Output of a DFT surrogate.

ML-HSE06 predicts that CoFeO₈Ru₂ (P2₁/m, no. 11) has a predicted VBM–CBM gap of 1.3 eV. ML-r²SCAN+rVV10 predicts that a LuMg(110) (Pm3̄m)/CsH(100) (Fm3̄m) stack, fit 3 (remark: this method failed a lab check) has an interfacial work of separation of 0.6 J/m2. ML-r²SCAN+rVV10 predicts that monolayer WSSe (S side down) on Cu(110) has a Wad (unrelaxed) of 1.0 J/m2. ML-r²SCAN predicts that B₈Cr₅Hf₂Nb₂ (I4/mmm, no. 139) has a predicted VBM–CBM gap of 0.0 eV. ML-r²SCAN predicts that WC on top of Si(110), with Er segregated at the interface has an interface energy E_int of 1.5 J/m2. ML-r²SCAN+rVV10 predicts that Ba₂NpS₆ (P4₂/nmc, no. 137) has a K0 of 49 GPa. ML-r²SCAN+rVV10 predicts that La5Ge2Sn2 (Cmce) has a heat of formation of -0.9 eV per atom. ML-HSE06 gives a (001) slab of Bi₂OS₂ (P2₁/c, no. 14) (from the bulk band edges) an IP of 5.7 eV. ML-r²SCAN+rVV10 gives P212121 Ag2SiO3(001) on I-42d CuGaS2(101), fit 2 (remark: this method failed a lab check) an interfacial work of separation of 1.3 J/m2. ML-r²SCAN+rVV10 with HSE06 band edges predicts that LiGa(110) (Fd3̄m) on a LiCl(100) (Fm3̄m) substrate (remark: this method failed a lab check) has a Schottky barrier to the conduction band of 3.2 eV. ML-r²SCANh predicts that GeO₅Sb₂ (Cmc2₁, no. 36) has a static k value of 19. ML-r²SCAN gives Mn₄P (Pm3̄m, no. 221) an orientation-averaged linear expansion coefficient α(300 K) of 16 10⁻⁶/K. ML-r²SCAN+U+rVV10 gives CaBrCl (P-1) a heat of formation of -2.5 eV per atom. ML-r²SCAN gives amorphous Hf65Co23Si12 oxynitride with 38% N (remark: a learned potential made the glass) a DC dielectric constant of 20. ML-r²SCAN gives Pd3In4 (R-3m) a G-modulus of 31 GPa. ML-r²SCAN+rVV10 with HSE06 band edges gives a NiAl(110)/Si-terminated La₂SiO₅(010) stack a Schottky barrier to the conduction band of 2.1 eV. ML-r²SCAN with HSE06 band edges gives Hf₂Cu on top of 4H-SiC(0001̄) (remark: this method failed a lab check) a Schottky barrier to the conduction band of 1.0 eV. ML-r²SCAN+rVV10 gives a-Hf₀.₆₈Ba₀.₃₂O₁.₆₈ (remark: a learned potential made the glass) a volumetric mass density of 7.8 g cm⁻³. ML-r²SCAN gives Cd₉Mg₇NiPd₂ (R3̄m, no. 166) a plasma frequency of 5.4 eV. ML-r²SCAN predicts that LaRh₂ on top of BP(110) has an interface energy E_int of 0.8 J/m2. ML-r²SCAN predicts that a (010) slab of NbO₄Tm (P2/c, no. 13) (remark: 4f levels left out) has an IP of 7.9 eV. ML-r²SCANh predicts that O₇Pb₂Sr₃ (Cmc2₁, no. 36) has a high-frequency dielectric constant ε∞ of 4.5. ML-r²SCAN gives a (010) slab of B₂O₆Zn₃ (Pnnm, no. 58) a surface energy of 0.8 J/m2. ML-r²SCAN predicts that CdCu₂Nd₂ (P4/mbm, no. 127) has a plasma frequency of 3.7 eV. ML-r²SCAN gives the Ba–Mo antisite pair in Ba₃MoO₆ (R3̄, no. 148) (charge: 0) a formation energy of a close antisite pair of 4.2 eV. ML-RPBE gives a (010) slab of CuO₂Ti₄ (Cmcm, no. 63) a nitrogen adsorption energy calculated with the RPBE functional of -2.4 eV. ML-r²SCAN gives AlCuZn (Cmmm, no. 65) a K0 of 112 GPa. ML-r²SCAN+rVV10 predicts that Fm-3m BaF2(111) on I-4 Cu2ZnGeS4(001) (remark: this method failed a lab check) has an interfacial work of separation of 0.5 J/m2. ML-r²SCAN gives BiPS₅Ti (P1, no. 1) (remark: without LO-TO splitting) a maximum zone-center phonon frequency (no LO-TO splitting) of 579 1/cm. ML-r²SCAN+rVV10 with HSE06 band edges gives a film of ZnS(110) (F4̄3m) on MgGeAs₂(110) (I4̄2d) a band offset VBM(film) − VBM(substrate) of -1.3 eV. ML-r²SCAN predicts that BiC₃Pd₅ (C2/c, no. 15) has a G-modulus of 35 GPa. ML-r²SCAN predicts that O₁₄P₄PbPdSi (P2₁/m, no. 11) has a heat of formation of -2.2 eV per atom.